These calculated values have been blurred a little, so none is exact.

Question: For the tetragonal PbTiO3(100)/cubic Ge(100) interface, what is the CBM of the film relative to the substrate in approximate r2SCAN+rVV10 with HSE06 band edges? Answer: about -0.21 eV.
The approximate r2SCAN+rVV10 with HSE06 band edges CBM of the film relative to the substrate for P-3m1 MgAl2C2(0001) on I4/mmm SnF4(001) is 1.31 eV.
For reference, the approximate r2SCAN+rVV10 with HSE06 band edges CBM of the film relative to the substrate for the rhombohedral Ga2O3(0001)/trigonal HfS2(0001) interface is about 2.9 eV.
Going by approximate r2SCAN+rVV10 with HSE06 band edges, the CBM of the film relative to the substrate for the orthorhombic InVO4(010)/trigonal Te(10-10) interface should be about 0.95 eV.
The approximate r2SCAN+rVV10 with HSE06 band edges prediction for the CBM of the film relative to the substrate of Cmc21 Al4CO4(110) on P-3m1 La2O2S(0001) is 0.68 eV.
Method: approximate r2SCAN+rVV10 with HSE06 band edges; property: CBM of the film relative to the substrate; structure: the cubic HfO2(111)/6H SiC(0001)B interface; value: 1.26 eV.
For the rhombohedral NaNO3(0001)/orthorhombic OsSb2(110) interface, the CBM of the film relative to the substrate expected from approximate r2SCAN+rVV10 with HSE06 band edges is 1.30 eV.
Density functional theory with approximate r2SCAN+rVV10 with HSE06 band edges puts the CBM of the film relative to the substrate for Pbam PbZrO3(001) on P4/nmm BaHfN2(001) at 0.02 eV.
Density functional theory with approximate r2SCAN+rVV10 with HSE06 band edges puts the CBM of the film relative to the substrate for C2/m As2Te3(001) on Pna21 CdP2(100) at -0.7 eV.
With the approximate r2SCAN+rVV10 with HSE06 band edges functional, the CBM of the film relative to the substrate for the hexagonal LiO(11-20)/cubic TmNiSb(110) interface (remark: 4f levels left out) works out to 1.2 eV.
Applied to the orthorhombic RuSb2(101)/tetragonal BaTe2(112) interface, approximate r2SCAN+rVV10 with HSE06 band edges gives the CBM of the film relative to the substrate as about -0.48 eV.
For a system consisting of I4/mmm Ca4As2O(001) on R-3 BaSnF6(10-10), the approximate r2SCAN+rVV10 with HSE06 band edges CBM of the film relative to the substrate is 1.40 eV.
The entry for R-3m Bi2Se3(0001) on P-421m BaSe3(100) records the approximate r2SCAN+rVV10 with HSE06 band edges CBM of the film relative to the substrate as -1.7 eV.
For the CBM of the film relative to the substrate for the monoclinic Nb2O5(111)/monoclinic ScTaO4(010) interface, the approximate r2SCAN+rVV10 with HSE06 band edges value is about -2.3 eV.
Turning to the cubic Ge(100)/tetragonal BaHfN2(001) interface, the approximate r2SCAN+rVV10 with HSE06 band edges CBM of the film relative to the substrate amounts to 0.6 eV.
